formula	symmetry	functional	absorptive part ε_2 of the complex permittivity for 633 nm light
Al₄Co₅La₈Sn₂	Amm2	ML-r²SCAN	21.5